According to ML-r²SCAN, the a-SiO2/a-HfO2 heterostructure with a ternary oxide interlayer of 75 cation% Sr and 25 cation% In (remark: a learned potential made the glass; this method failed a lab check; the HfO2 is largely crystalline) has a threshold shift of -0.98 V. According to ML-r²SCAN, the a-SiO2/a-HfO2 heterostructure with a ternary oxide interlayer of 50 cation% Ga and 50 cation% Ho (remark: a learned potential made the glass; this method failed a lab check; the HfO2 is largely crystalline) has a threshold shift of -0.15 V. According to ML-r²SCAN, the a-SiO2/a-HfO2 heterostructure with a ternary oxide interlayer of 75 cation% W and 25 cation% Ta (remark: a learned potential made the glass; this method failed a lab check; the HfO2 is largely crystalline) has a threshold shift of -0.22 V. According to ML-r²SCAN, amorphous SiO2/HfO2 with an oxide layer of 75% Y and 25% V (remark: a learned potential made the glass; this method failed a lab check; the HfO2 is largely crystalline) has a threshold shift of -0.31 V. At the ML-r²SCAN level, a-SiO2/a-HfO2 (Y oxide layer, 3.6×10¹⁴ cations cm⁻²) (remark: a learned potential made the glass; this method failed a lab check; the HfO2 is largely crystalline) shows a threshold shift of -0.39 V. According to ML-r²SCAN, a-SiO2/a-HfO2 (Te oxide layer) (remark: a learned potential made the glass; this method failed a lab check; the HfO2 is largely crystalline) has a threshold shift of -0.91 V. At the ML-r²SCAN level, the a-SiO2/a-HfO2 heterostructure with a ternary oxide interlayer of 75 cation% Ti and 25 cation% Ba (remark: a learned potential made the glass; this method failed a lab check; the HfO2 is largely crystalline) shows a threshold shift of -0.50 V. According to ML-r²SCAN, amorphous SiO2/HfO2 with an oxide layer of 75% Sr and 25% Nb (remark: a learned potential made the glass; this method failed a lab check; the HfO2 is largely crystalline) has a threshold shift of -0.96 V. According to ML-r²SCAN, the a-SiO2/a-HfO2 heterostructure with a ternary oxide interlayer of 75 cation% Li and 25 cation% Gd (remark: a learned potential made the glass; this method failed a lab check; the HfO2 is largely crystalline) has a threshold shift of -0.77 V. At the ML-r²SCAN level, the a-SiO2/a-HfO2 heterostructure with a ternary oxide interlayer of 50 cation% Ce and 50 cation% Li (remark: a learned potential made the glass; this method failed a lab check; the HfO2 is largely crystalline) shows a threshold shift of -0.73 V. According to ML-r²SCAN, amorphous SiO2/HfO2 with an oxide layer of 75% Na and 25% Yb (remark: a learned potential made the glass; this method failed a lab check; the HfO2 is largely crystalline) has a threshold shift of -1.34 V. At the ML-r²SCAN level, the a-SiO2/a-HfO2 heterostructure with a ternary oxide interlayer of 50 cation% Ce and 50 cation% Sr (remark: a learned potential made the glass; this method failed a lab check; the HfO2 is largely crystalline) shows a threshold shift of -0.73 V. According to ML-r²SCAN, amorphous SiO2/HfO2 with an oxide layer of 75% Ho and 25% Sc (remark: a learned potential made the glass; this method failed a lab check; the HfO2 is largely crystalline) has a threshold shift of -0.30 V. According to ML-r²SCAN, the a-SiO2/a-HfO2 heterostructure with a ternary oxide interlayer of 75 cation% In and 25 cation% Y (remark: a learned potential made the glass; this method failed a lab check; the HfO2 is largely crystalline) has a threshold shift of -0.21 V. At the ML-r²SCAN level, the a-SiO2/a-HfO2 heterostructure with a ternary oxide interlayer of 50 cation% Ge and 50 cation% Tl (remark: a learned potential made the glass; this method failed a lab check; the HfO2 is largely crystalline) shows a threshold shift of -0.81 V. According to ML-r²SCAN, the a-SiO2/a-HfO2 heterostructure with a ternary oxide interlayer of 50 cation% Bi and 50 cation% Ca (remark: a learned potential made the glass; this method failed a lab check; the HfO2 is largely crystalline) has a threshold shift of -0.88 V. According to ML-r²SCAN, the a-SiO2/a-HfO2 heterostructure with a ternary oxide interlayer of 75 cation% B and 25 cation% Ge (remark: a learned potential made the glass; this method failed a lab check; the HfO2 is largely crystalline) has a threshold shift of -0.15 V. At the ML-r²SCAN level, amorphous SiO2/HfO2 with an oxide layer of 75% Al and 25% N (remark: a learned potential made the glass; this method failed a lab check; the HfO2 is largely crystalline) shows a threshold shift of 0.06 V. At the ML-r²SCAN level, the a-SiO2/a-HfO2 heterostructure with a ternary oxide interlayer of 75 cation% Nb and 25 cation% Ho (remark: a learned potential made the glass; this method failed a lab check; the HfO2 is largely crystalline) shows a threshold shift of -0.15 V. At the ML-r²SCAN level, amorphous SiO2/HfO2 with an oxide layer of 75% Zr and 25% Sn (remark: a learned potential made the glass; this method failed a lab check; the HfO2 is largely crystalline) shows a threshold shift of -0.14 V. At the ML-r²SCAN level, the a-SiO2/a-HfO2 heterostructure with a ternary oxide interlayer of 75 cation% Li and 25 cation% Ga (remark: a learned potential made the glass; this method failed a lab check; the HfO2 is largely crystalline) shows a threshold shift of -0.70 V. At the ML-r²SCAN level, amorphous SiO2/HfO2 with an oxide layer of 50% Al and 50% Y, at 3.6×10¹⁴ cations/cm² (remark: a learned potential made the glass; this method failed a lab check; the HfO2 is largely crystalline) shows a threshold shift of -0.17 V. At the ML-r²SCAN level, the a-SiO2/a-HfO2 heterostructure with a ternary oxide interlayer of 50 cation% La and 50 cation% U (remark: a learned potential made the glass; this method failed a lab check; the HfO2 is largely crystalline) shows a threshold shift of -0.33 V. At the ML-r²SCAN level, amorphous SiO2/HfO2 with an oxide layer of 50% Gd and 50% Nd (remark: a learned potential made the glass; this method failed a lab check; the HfO2 is largely crystalline) shows a threshold shift of -0.52 V. At the ML-r²SCAN level, the a-SiO2/a-HfO2 heterostructure with a ternary oxide interlayer of 75 cation% Tb and 25 cation% Li (remark: a learned potential made the glass; this method failed a lab check; the HfO2 is largely crystalline) shows a threshold shift of -0.59 V. According to ML-r²SCAN, the a-SiO2/a-HfO2 heterostructure with a ternary oxide interlayer of 75 cation% Sr and 25 cation% Be (remark: a learned potential made the glass; this method failed a lab check; the HfO2 is largely crystalline) has a threshold shift of -0.96 V. According to ML-r²SCAN, the a-SiO2/a-HfO2 heterostructure with a ternary oxide interlayer of 75 cation% Eu and 25 cation% Rb (remark: a learned potential made the glass; this method failed a lab check; the HfO2 is largely crystalline) has a threshold shift of -0.85 V. At the ML-r²SCAN level, the a-SiO2/a-HfO2 heterostructure with a ternary oxide interlayer of 75 cation% Te and 25 cation% Ba (remark: a learned potential made the glass; this method failed a lab check; the HfO2 is largely crystalline) shows a threshold shift of -0.99 V. According to ML-r²SCAN, amorphous SiO2/HfO2 with an oxide layer of 75% Lu and 25% Ca (remark: a learned potential made the glass; this method failed a lab check; the HfO2 is largely crystalline) has a threshold shift of -0.42 V. At the ML-r²SCAN level, amorphous SiO2/HfO2 with an oxide layer of 75% Tc and 25% Ca (remark: a learned potential made the glass; this method failed a lab check; the HfO2 is largely crystalline) shows a threshold shift of -0.43 V. According to ML-r²SCAN, the a-SiO2/a-HfO2 heterostructure with a ternary oxide interlayer of 50 cation% Tl and 50 cation% Ta (remark: a learned potential made the glass; this method failed a lab check; the HfO2 is largely crystalline) has a threshold shift of -0.67 V. At the ML-r²SCAN level, a-SiO2/a-HfO2 (P oxide layer, 3.6×10¹⁴ cations cm⁻²) (remark: a learned potential made the glass; this method failed a lab check; the HfO2 is largely crystalline) shows a threshold shift of -0.48 V.